ordered Mg₀.₅Cd₀.₅S (001) [P4̄m2]
functional: an ML model of the study of adsorption in HSE06 (starting from r²SCAN's structures)
ΔE_ads(CO) at the HSE06 level: -0.12 eV

PdNaGe (101) [Pnma]
functional: ML-RPBE
RPBE adsorption energy of N: 1.10 eV

CoMg₅Cu₃O₉ (401̄) [P1̄]
functional: ML-RPBE
*CO adsorption energy ΔE from RPBE: -0.60 eV

BiPt₅P (001) [P4/mmm]
functional: ML-r²SCAN
*OOH adsorption energy ΔE from r2SCAN: 3.34 eV

Sn₃SeS₃ (100) [P2₁/m]
functional: ML-RPBE
RPBE adsorption energy of H: 0.80 eV

ordered InSb₀.₇₅P₀.₂₅ (110) [P4̄3m]
functional: an ML model of the study of adsorption in HSE06+D4 (starting from r²SCAN+rVV10's structures)
energy change on oxygen adsorption using the HSE06 hybrid functional with Grimme's D4 dispersion: 0.60 eV

FeAgSi [Pnma], (210) surface
functional: ML-RPBE
RPBE adsorption energy of S: -1.14 eV

MgAl₃Hf₅ (101̄0) [P6₃/mcm]
functional: ML-r²SCAN
r2SCAN-calculated hydrogen adsorption energy ΔE_H: -1.07 eV

Cu₂Pt₁₉Ir₃Si₁₂ (113) [P4̄2m]
functional: ML-RPBE
RPBE adsorption energy of C: 2.65 eV

IrBa₄O₆ (112̄0) [R3̄c]
functional: ML-RPBE
RPBE adsorption energy of Cl: -1.86 eV

ZnPd₈As₂ (023) [Cm]
functional: ML-RPBE
*CO adsorption energy ΔE from RPBE: -1.42 eV

Hf2B7Mo6Ru4 [C2], (100) surface
functional: ML-RPBE
RPBE adsorption energy of H: -0.77 eV

Re₂Ge₉Sb₁₈Pt₁₇Pb₆Au₁₀ (101̄1) [P3̄]
functional: an ML model of the study of adsorption in HSE06 (starting from r²SCAN's structures)
ΔE_ads(HCOO) at the HSE06 level: -1.28 eV

RuCoNb (001) [I4mm]
functional: ML-RPBE
*CO adsorption energy ΔE from RPBE: -1.81 eV

CoGa₄ (110) [I4/mmm]
functional: an ML model of the study of adsorption in HSE06 (starting from r²SCAN+rVV10's structures)
ΔE_ads(CO) at the HSE06 level: -0.94 eV

Lu₄C₃ (100) [I4̄3d]
functional: ML-RPBE
RPBE adsorption energy of O: -2.38 eV

FeRh₃ (110) [Pmmm]
functional: ML-r²SCAN
*OOH adsorption energy ΔE from r2SCAN: 3.00 eV

TaUC₂ (102) [Pnma]
functional: ML-RPBE
RPBE adsorption energy of C: 1.63 eV

CrSbSe (520) [P2₁3]
functional: ML-r²SCAN
r2SCAN-calculated nitrogen adsorption energy ΔE_N: 0.70 eV

Fe₄MnHo (331) [F4̄3m]
functional: an ML model of the study of adsorption in HSE06+D4 (starting from r²SCAN's structures)
E_ads of OH (HSE06+D4): -2.02 eV

WTaZnN₃ (101̄1) [R3m]
functional: ML-RPBE
RPBE adsorption energy of N: -0.82 eV

Mg5Sc36Be17In9 [C2/c], (10-1) surface
functional: ML-RPBE
RPBE adsorption energy of H: -0.98 eV

MgScBi2 [Pnma], (100) surface
functional: ML-RPBE
*CH₃ adsorption energy ΔE from RPBE: 0.70 eV

Li₂Na₄GeSbS₂ (101) [I4/mmm]
functional: ML-RPBE
RPBE adsorption energy of S: -0.88 eV

Dy3Ag3As4 [I-43d], (110) surface
functional: an ML model of the study of adsorption in HSE06 (starting from r²SCAN's structures)
ΔE_ads(CO) at the HSE06 level: -0.80 eV

Fe3CoAl4 [P4/mmm], (104) surface
functional: ML-RPBE
RPBE adsorption energy of S: -1.86 eV

Zn₂CaSi₂ (103) [I4/mmm]
functional: ML-r²SCAN
r2SCAN-calculated hydrogen adsorption energy ΔE_H: -0.25 eV

SbCuPd₂Se₄ (100) [P4₂/mmc]
functional: ML-RPBE
RPBE adsorption energy of H: 0.08 eV

Zr2RhGe2 [C2/m], (20-1) surface
functional: an ML model of the study of adsorption in HSE06 (starting from r²SCAN's structures)
DFT-HSE06 adsorption energy of atomic oxygen: -1.23 eV

Mo₃FeO₂ (001) [P4/nmm]
functional: ML-RPBE
RPBE adsorption energy of N: 0.98 eV

FeRu6Co3 [P21/m], (101) surface
functional: ML-r²SCAN
*NH₂ adsorption energy ΔE from r2SCAN: -0.78 eV

SnCe (111) [Cmcm]
functional: ML-r²SCAN
*CO adsorption energy ΔE from r2SCAN: -1.32 eV